Estimates from a network trained on simulations for possibly hypothetical materials:

[ML-r²SCAN+rVV10] monolayer MoSe2 on Ag(100): unrelaxed work of separation = 0.75 J/m²
[ML-r²SCAN+rVV10] LaZr4InN4 (space group R-3m): shear modulus = 107 GPa
[ML-r2SCAN meta-GGA] Sc2CoGe2 (space group P-4): estimated band gap = 0.00 eV
[ML-r²SCAN+rVV10] Ca6ThO8 (space group P213): mean lattice thermal conductivity with one isotope of each element at 300 K by the Boltzmann equation in r2SCAN = 3.15 W/(m K)
[ML-r²SCAN with HSE06 band edges] NbB contact to GaN(0001) (remark: this method failed a lab check): electron barrier = 1.01 eV
[ML-r²SCAN+rVV10] P2/c Lu2WO6(001)/R-3c Al2O3(11-23) interface (remark: this method failed a lab check): work of separation = 2.60 J/m²
[ML-r²SCAN+rVV10] KNaAg5OsBr14 (space group Amm2), (010) surface plane: surface energy = 0.22 J/m2
[ML-r2SCAN meta-GGA] SrAl2Sb2O7 (space group R32): static dielectric constant = 7.7
[ML-r²SCAN+rVV10] P-31m InSiTe3(0001)/P-4m2 Ga2AsP(100) [zincblende (110)] interface (remark: this method failed a lab check): work of separation = 0.28 J/m²
[ML-r²SCAN+U] Sr2AlTeO6 (space group I4/mmm) (remark: without LO-TO splitting): highest zone-center phonon = 749 cm-1
[an ML model of a dielectric-dependent hybrid with spin–orbit coupling] Sr0.5Pb0.5Zr0.25Sn0.75O3/K0.5Na0.5NbO3 heterojunction, pseudomorphic on PbHfO3(001) (remark: this method failed a lab check): hole barrier from the first layer into the second = 0.24 eV
[ML-r2SCAN meta-GGA] Sc3Zn4 (space group Immm), (101) surface plane: surface energy = 1.42 J/m2